# ML estimates for possibly hypothetical materials

Task: estimate the ML-DFT (r2SCAN) result for rhombohedral Ti3Be3Ag6Rh5 (R3m).
Answer: R at λ = 450 nm 54.1 %

Q: What does ML-DFT (r2SCAN) give for Sc2AgAl (Cmcm)?
A: The R at λ = 450 nm is 44.0 %.

Task: estimate the ML-DFT (r2SCAN) result for Hf2Pt4Zn3 (C2/m).
Answer: R at λ = 450 nm 47.0 %

Task: estimate the ML-r2SCAN+rVV10 result for Cu2GeTe3 (Imm2).
Answer: R at λ = 450 nm 35.9 %

Q: What does ML-r2SCAN+rVV10 give for rhombohedral La8SiBi3Te4 (R-3m)?
A: The R at λ = 450 nm is 33.0 %.

Q: What does ML-DFT (r2SCAN) give for tetragonal NiCu5Pt2 (P4/mmm)?
A: The R at λ = 450 nm is 59.3 %.

Q: What does ML-DFT (r2SCAN) give for orthorhombic Pd5Pt6Ga (Immm)?
A: The R at λ = 450 nm is 65.7 %.

Q: What does ML-DFT (r2SCAN) give for hexagonal SrHg3 (P63/mmc)?
A: The R at λ = 450 nm is 55.0 %.